Machine-learning estimates, not calculations

| formula | theory | work of separation W$_{sep}$ [J/m2] |
|---|---|---|
| Pm-3m ScPt(110) on Fm-3m LaBi(100) | ML-r2SCAN+rVV10 | 1.6 |
| CaZn$_2$P$_2$(0001) on hexagonal CdS(10$\bar{1}$0) | ML-r2SCAN+rVV10 | 0.9 |